Values estimated by a neural network for known or invented materials

## amorphous iron-molybdenum-boron (63 at.% Fe, 4 at.% Mo and 33 at.% B)
ML-r2SCAN results
remark: a learned potential made the glass
formation energy per atom (E_form): 0.0 eV atom⁻¹

## non-crystalline Ca₂₀Si₁₈.₇Mg₆.₈O₃₄.₈N₁₉.₆
ML-r²SCAN+rVV10 results
remark: a learned potential made the glass
formation energy per atom (E_form): -2.5 eV atom⁻¹

## amorphous Si79Se21 oxide
ML-r²SCAN+rVV10 results
remark: a learned potential made the glass
formation energy per atom (E_form): -2.6 eV atom⁻¹

## non-crystalline Si₂₀.₇Lu₁₆.₂O₅₈.₁N₅
ML-r²SCAN+rVV10 results
remark: a learned potential made the glass
formation energy per atom (E_form): -3.1 eV atom⁻¹

## non-crystalline cobalt-aluminum-boron (45 at.% Co, 10 at.% Al and 45 at.% B)
ML-r2SCAN results
remark: a learned potential made the glass
formation energy per atom (E_form): -0.1 eV atom⁻¹

## non-crystalline silicon-arsenic-antimony-tellurium (24 at.% Si, 29 at.% As, 11 at.% Sb and 36 at.% Te)
ML-r²SCAN+rVV10 results
remark: a learned potential made the glass
formation energy per atom (E_form): 0.1 eV atom⁻¹

## amorphous Ti74Sn26 oxide
ML-r²SCAN+rVV10 results
remark: a learned potential made the glass
formation energy per atom (E_form): -2.9 eV atom⁻¹

## non-crystalline tellurium-sulfur (63 at.% Te and 37 at.% S)
ML-r²SCAN+rVV10 results
remark: a learned potential made the glass
formation energy per atom (E_form): 0.1 eV atom⁻¹

## non-crystalline Zr₁₇.₃Hf₈.₃Si₇.₇O₆₆.₇
ML-r²SCAN+rVV10 results
remark: a learned potential made the glass
formation energy per atom (E_form): -3.5 eV atom⁻¹

## non-crystalline Si₃₀.₆Li₉.₁O₄₉.₄N₁₀.₉
ML-r²SCAN+rVV10 results
remark: a learned potential made the glass
formation energy per atom (E_form): -2.5 eV atom⁻¹

## non-crystalline silver-antimony-sulfur (21 at.% Ag, 30 at.% Sb and 49 at.% S)
ML-r²SCAN+rVV10 results
remark: a learned potential made the glass
formation energy per atom (E_form): -0.1 eV atom⁻¹

## amorphous aluminum-cobalt-silicon-phosphorus (56 at.% Al, 26 at.% Co, 6 at.% Si and 12 at.% P)
ML-r2SCAN results
remark: a learned potential made the glass
formation energy per atom (E_form): -0.3 eV atom⁻¹

## non-crystalline Zr₂₆.₄Si₃.₁Ge₂.₇Zn₁.₇O₆₆.₁
ML-r²SCAN+rVV10 results
remark: a learned potential made the glass
formation energy per atom (E_form): -3.4 eV atom⁻¹

## non-crystalline In₁₈B₁₂La₁₀O₆₀
ML-r²SCAN+rVV10 results
remark: a learned potential made the glass
formation energy per atom (E_form): -2.6 eV atom⁻¹

## non-crystalline yttrium-hydrogen (54 at.% Y and 46 at.% H, mass density 1.536 g cm⁻³)
ML-r²SCAN+rVV10 results
remark: a learned potential made the glass
formation energy per atom (E_form): -0.6 eV atom⁻¹

## amorphous manganese-boron (97 at.% Mn and 3 at.% B)
ML-r2SCAN results
remark: a learned potential made the glass
formation energy per atom (E_form): 0.2 eV atom⁻¹

## amorphous Te54La33Ge13 oxide
ML-r²SCAN+rVV10 results
remark: a learned potential made the glass
formation energy per atom (E_form): -2.0 eV atom⁻¹

## non-crystalline Hf₂₃B₁₀.₆In₁.₈O₆₄.₆
ML-r²SCAN+rVV10 results
remark: a learned potential made the glass
formation energy per atom (E_form): -3.3 eV atom⁻¹

## non-crystalline Ti₂₃.₃Ga₈.₂Ta₂.₇O₆₅.₈
ML-r²SCAN+rVV10 results
remark: a learned potential made the glass
formation energy per atom (E_form): -3.0 eV atom⁻¹

## amorphous Bi58Zr42 oxide
ML-r²SCAN+rVV10 results
remark: a learned potential made the glass
formation energy per atom (E_form): -2.4 eV atom⁻¹

## amorphous In15Sb2Se47Te36
ML-r²SCAN+rVV10 results
remark: a learned potential made the glass
formation energy per atom (E_form): -0.2 eV atom⁻¹

## amorphous zirconium-tantalum-boron (61 at.% Zr, 7 at.% Ta and 32 at.% B)
ML-r2SCAN results
remark: a learned potential made the glass
formation energy per atom (E_form): -0.2 eV atom⁻¹

## non-crystalline phosphorus-tellurium-selenium (5 at.% P, 16 at.% Te and 79 at.% Se)
ML-r²SCAN+rVV10 results
remark: a learned potential made the glass
formation energy per atom (E_form): 0.1 eV atom⁻¹

## amorphous titanium-nickel (59 at.% Ti and 41 at.% Ni)
ML-r2SCAN results
remark: a learned potential made the glass
formation energy per atom (E_form): -0.2 eV atom⁻¹